Ta5P3 (space group Pnma)
functional: ML-r2SCAN meta-GGA
stiffness coefficient c13: 156 GPa

Nb3Bi(PO4)6 (space group #146)
functional: ML-r2SCAN meta-GGA
stiffness coefficient c13: 41 GPa